Output of a DFT surrogate for known or invented materials.

ML-r2SCAN+rVV10 run on Ge23S4Se73 glass (remark: a learned potential made the glass) finished: density ρ = 4.1 g/cm³